Task: estimate the ML-r²SCAN+U result for BiGaF6 (space group #2).
Answer: net magnetic moment μ 0.000 μ_B/atom

Task: estimate the ML-r2SCAN result for ZrU2AlC (space group #123).
Answer: 550 nm reflectance 53.5 %

Q: What does ML-r²SCAN+rVV10 shifted to the HSE06 gap give for Fr3PaIn6Te3S19 (space group #5)?
A: The E_onset (direct absorption, α = 10/μm) is 3.16 eV.

Q: What does ML-r2SCAN give for SrAg2GaSe4 (space group #121)?
A: The net magnetic moment μ is 0.000 μ_B/atom.

Task: estimate the ML-r²SCAN shifted to the HSE06 gap result for HfH2Te (space group R3m).
Answer: n⊥c (λ = 589 nm) 3.69

Task: estimate the ML-r²SCAN shifted to the HSE06 gap result for NaCu4O(PO4)2Br (space group P-1).
Answer: predicted energy difference ΔE (absorption onset minus band gap) 0.056 eV

Task: estimate the ML-r2SCAN result for Ni3In6Pb (space group #59).
Answer: shear-wave speed cs 1.87 km/s

Q: What does ML-r²SCAN+rVV10 give for ZrH2(101) (I4/mmm) with an Ag(100) (Fm-3m) overlayer?
A: The work function difference (film minus the substrate) is 0.46 eV.

Q: What does ML-r²SCAN+rVV10 give for Mn5Ga8 (space group #164)?
A: The cohesive energy Ec including the spin-orbit interaction is 3.31 eV/atom.

Q: What does ML-r2SCAN give for KLi2AsC2S2O6 (space group #1) (for T = 300 K)?
A: The 90% thermal conductivity accumulation frequency is 122 cm⁻¹.

Q: What does ML-r2SCAN give for Mg3Zn3Fe10 (space group #68)?
A: The reflectivity at the dip is 52.7 %.

Task: estimate the ML-r2SCAN result for Ba3Zn2Pd4 (space group #191).
Answer: imaginary dielectric function ε2 (interband only) at 1.25 eV 15.0